Estimated by a model fitted to DFT

formula, method, W_sep [J/m^2]
Fm-3m SrO(100) on R-3m KLaO2(10-14), ML-estimated r²SCAN+rVV10, 1.38
tetragonal Zr3Te(110) covered by hexagonal ScB2(0001), ML-estimated r²SCAN+rVV10, 7.52
β-YSF(10-10) covered by tetragonal Ba2ZnN2(001), ML-estimated r²SCAN+rVV10, 0.81
F-43m CdSe(110) on I4/mmm Ba2ZrO4(110), ML-estimated r²SCAN+rVV10, 0.63